Q: What does ML-DFT-r2SCAN give for orthorhombic potassium triniobate (Ibam, no. 72)?
A: The ε(0) is 31.2.

Task: estimate the ML-r²SCAN+rVV10 result for rhombohedral Lu4Be2CN2O6 (R-3m, no. 166).
Answer: ε(0) 12.4

Task: estimate the ML-r²SCAN+rVV10 result for orthorhombic Mg3GeBr2 (Cmce, no. 64).
Answer: ε(0) 11.9

Task: estimate the ML-r²SCAN+U and HSE06 result for monoclinic CoAlTeO6 (C2/c, no. 15).
Answer: ε(0) 14.6

Task: estimate the ML-DFT-r2SCAN result for Nb2O5 (P-1).
Answer: ε(0) 29.1

Task: estimate the ML-PBE0 result for monoclinic potassium metaantimonate (C2/m, no. 12).
Answer: ε(0) 8.2

Task: estimate the ML-r²SCANh result for orthorhombic lithium metaplumbate (Cmc2_1, no. 36).
Answer: ε(0) 9.6

Q: What does ML-r²SCANh give for MgAl2SnAs4 (I-4)?
A: The ε(0) is 11.0.

Q: What does ML-r²SCAN+U, with HSE06's ε∞ give for tetragonal Ra2SrCuO4 (P4/nmm, no. 129)?
A: The ε(0) is 16.8.

Task: estimate the ML-r²SCAN and r²SCAN+rVV10 result for triclinic Mo2SBr2 (P-1, no. 2).
Answer: ε(0) 8.6

Task: estimate the ML-PBEsol+U result for triclinic Ag3KF12 (P-1, no. 2).
Answer: ε(0) 7.4

Q: What does ML-r²SCAN+rVV10 give for Ag2CdSiS4 (I-42m)?
A: The ε(0) is 8.8.

Task: estimate the ML-DFT-r2SCAN result for Na3LiMg4Al2(PO4)6 (C2).
Answer: ε(0) 8.5

Task: estimate the ML-DFT-r2SCAN result for orthorhombic Na4Ca(SiN2)3 (C222_1, no. 20).
Answer: ε(0) 11.5

Q: What does ML-r²SCAN and r²SCAN+rVV10 give for monoclinic Y4Bi4Te3Se3S6 (P2_1/m, no. 11)?
A: The ε(0) is 28.2.

Task: estimate the ML-r²SCAN+U and HSE06 result for monoclinic CoInTeO6 (Pc, no. 7).
Answer: ε(0) 12.3

Q: What does ML-DFT-r2SCAN give for monoclinic BiGeF7 (P2_1, no. 4)?
A: The ε(0) is 11.7.

Q: What does ML-DFT-r2SCAN give for WAs2Te2 (P3m1)?
A: The ε(0) is 15.0.

Q: What does ML-r²SCAN+U, with HSE06's ε∞ give for triclinic Zn3FeGe2O8 (P-1, no. 2)?
A: The ε(0) is 9.2.

Task: estimate the ML-r²SCAN and HSE06 result for tetragonal SrCHO2 (P4/mmm, no. 123).
Answer: ε(0) 10.0

Q: What does ML-r²SCAN and r²SCAN+rVV10 give for monoclinic YSb3O6 (P2_1/m, no. 11)?
A: The ε(0) is 18.5.

Q: What does ML-r²SCANh give for tetragonal YTl2S4 (P4/nnc, no. 126)?
A: The ε(0) is 16.7.

Task: estimate the ML-DFT-r2SCAN result for LaMnSbO6 (P312).
Answer: ε(0) 16.3

Q: What does ML-DFT-r2SCAN give for monoclinic LaTeBO6 (P2_1, no. 4)?
A: The ε(0) is 11.7.

Task: estimate the ML-DFT-r2SCAN result for rhombohedral RbTlO2 (R-3m, no. 166).
Answer: ε(0) 14.4

Q: What does ML-DFT-r2SCAN give for tetragonal SmBi2Te4F (P4/mmm, no. 123)?
A: The ε(0) is 76.

Task: estimate the ML-DFT-r2SCAN result for Ca2ZrTiO6 (P21/c).
Answer: ε(0) 60.3

Task: estimate the ML-r²SCANh result for rhombohedral HgGa2SiAs4 (R-3c, no. 167).
Answer: ε(0) 15.7

Task: estimate the ML-r²SCANh result for MgMn7Cu16Ge8Se32 (I-42m).
Answer: ε(0) 10.8

Task: estimate the ML-DFT-r2SCAN result for rhombohedral U2Tl13SbO15 (R-3, no. 148).
Answer: ε(0) 24.5

Task: estimate the ML-PBEsol+U result for orthorhombic LaLu2IrO9 (Cmc2_1, no. 36).
Answer: ε(0) 24.0

Task: estimate the ML-r²SCAN and r²SCAN+rVV10 result for CaSb2F12 (P-1).
Answer: ε(0) 4.66